Estimates from a network trained on simulations for possibly hypothetical materials:

Within ML-r²SCAN+rVV10, amorphous Al64Sr36 oxide (remark: a learned potential made the glass) is found to have a gravimetric density of 3.57 g/cm^3.

Within ML-r²SCAN+rVV10 with HSE06 band edges, Cu3Au(111) in contact with ZrO2(−111) (baddeleyite type) is found to have an n-type Schottky barrier height of 1.62 eV.

the (100) LiAg2Al surface (P4/mmm) was studied in ML-r²SCAN, where its surface formation energy equals 1.04 J/m^2.

Within ML-r²SCAN, a dilute Si impurity in Fe (Fm-3m) is found to have an impurity solution energy relative to its pure element of -1.00 eV.

Within ML-r²SCAN+rVV10, ML PtS2 supported on Pt3Sn(111) is found to have an unrelaxed work of separation W_sep of 1.21 J/m^2.

Within ML-r²SCAN, largely disordered MoSr/amorphous HfO2 (remark: a learned potential made the glass; this method failed a lab check) is found to have an effective gate work function φ_m,eff of 3.30 eV.

Within ML-r²SCAN+rVV10 with HSE06 band edges, SiC2N4(100)/cubic PbTiO3(100) is found to have a valence band offset (SiC2N4 relative to PbTiO3) of -0.21 eV.

Within ML-r²SCAN, a dilute Cu solute in Cr (Im-3m) is found to have an impurity solution energy relative to its pure element of 0.90 eV.

BeScAlSnO6 (Pna21) was studied in ML-HSE06, where its optical permittivity ε_opt equals 3.55.

Fm-3m LiBr(100) on P-4m2 AlInAs2(112) [zincblende (110)] was studied in ML-r²SCAN+rVV10 (remark: this method failed a lab check), where its interface separation energy equals 0.37 J/m^2.

Within ML-r²SCAN+rVV10, amorphous Ga39Si22W20Zn19 oxide (remark: a learned potential made the glass) is found to have a Young's modulus of elasticity of 61 GPa.

RhMg2 (Immm) was studied in ML-r²SCAN, where its E_f equals -0.44 eV/atom.

Within ML-r²SCAN, LiMg6InGe3O13(OH)F (P-1) is found to have a compression modulus of 92 GPa.

PbTiO3/Ba0.5Pb0.5Sn0.5Ti0.5O3 on a (001) SrTiO3 substrate was studied in an ML model of a dielectric-dependent hybrid+SOC (remark: this method failed a lab check), where its conduction band offset (Ba0.5Pb0.5Sn0.5Ti0.5O3 relative to PbTiO3) equals 0.89 eV.

As_{In} in CuInGeSe4 (I-4) was studied in ML-HSE06 (remark: further charges may be stable), where its (0/1-) defect level above the top of the valence band equals 1.58 eV.

Within ML-r²SCAN+rVV10, amorphous silicon boron phosphorus oxynitride (Si0.57B0.29P0.14O1.676N0.166) (remark: a learned potential made the glass) is found to have a gravimetric density of 2.20 g/cm^3.